Estimated by a model fitted to DFT

We ran ML-predicted HSE06 on Se on O's site next to a vacancy of Sr in tetragonal SrTiO3 (remark: shallow levels aren't counted) and found that its transition level above valence band (+4/+2) is 0.87 eV.

We ran ML-HSE06 on the O_Hf-V_Zr pair in Hf0.5Zr0.5O2 in hafnia's polar orthorhombic form, with Hf and Zr in alternate (001) planes and found that its charge-conserving binding energy for O_Hf(0) + v_Zr(-2) → O_Hf–v_Zr(-2) is 1.4 eV.